MgHgSb2P4 (space group I-4)
functional: ML-r²SCAN+rVV10 shifted to the HSE06 gap
refractive index at 589 nm (along c): 4.23

Ca2LaScSe4 (space group P2/m)
functional: ML-r²SCAN+rVV10
resistivity times mean free path along worst axis: 25.3 ×10⁻¹⁶ Ω m²

Na3TiIn3O8 (space group R-3m)
functional: ML-r²SCAN+SOC
conduction spin splitting coefficient α: 0.0000 eV Å

Ba6SbS5 (space group C2/m)
functional: ML-r²SCAN+rVV10
cohesive energy: 4.78 eV/atom

LaNdCo4O7 (space group Cmc21)
functional: ML-r²SCAN+U shifted to the HSE06 gap
direct absorption at 589 nm: 0.0 per μm

Ca4Ir8Ge7 (space group P21/m)
functional: ML-DFT-r2SCAN
cohesive energy: 5.56 eV/atom

HfRh6Al4 (space group P-6m2)
functional: ML-DFT-r2SCAN
lowest plasmon: 19.0 eV

CrPt3Al2 (space group P4/mmm)
functional: ML-DFT-r2SCAN
reflectance (550 nm): 54.2 %